Surrogate-model predictions

monoclinic HfO2 (space group P21/c), 1NN complex of one Ni atom in place of a host Hf atom with the Sr-on-Hf substitution; ML-estimated HSE06 (remark: shallow levels aren't counted); -1/-2 charge-state transition energy above the VBM 1.51 eV
GeO2 (space group P3121), W_int in charge state +1, α-quartz; estimated r2SCAN; migration barrier 1.23 eV
rhombohedral LaAlO3, Mo on Al's site next to interstitial Ni; ML-predicted HSE06; binding energy (positive if they attract) (Mo_Al(-1) + Ni_i(0) + e⁻ → Mo_Al–Ni_i(-2)) 0.78 eV
bulk 2H-MoS2, La on Mo's site next to interstitial O; estimated HSE06; equilibrium binding energy at mid-gap 0.31 eV
bixbyite In2O3 (space group Ia-3), N_O-Fe_i pair; surrogate HSE06; binding energy of the complex formed via N_O(+2) + Fe_i(+2) → N_O–Fe_i(+4) -0.71 eV
ZnTe, Pt(i) [0], zinc-blende; ML-predicted r2SCAN; migration energy 0.62 eV
hexagonal GaN, F in place of one N atom paired with an extra, interstitial Fe atom; estimated HSE06; binding energy (Fermi level at the valence band's top) -2.06 eV
HfSiO4 (space group I41/amd), Se hopping via vacancies, zircon-type, on O's site, paired with a vacancy of O, charge 0; ML-r2SCAN; migration barrier 4.25 eV
β-Si3N4, Sc_Si-O_i complex; ML-estimated HSE06; binding energy of the pair in charge state -3 -0.44 eV
InP (space group F-43m), Mo_i(+2), zinc-blende; ML-r2SCAN; diffusion barrier 1.23 eV
BAs, Au interstitial in charge state -1, zinc-blende; ML-predicted r2SCAN; long-range migration barrier 1.31 eV
4H-SiC, P on C's site next to Pd on C's site; ML-estimated HSE06; neutral-state association energy 1.58 eV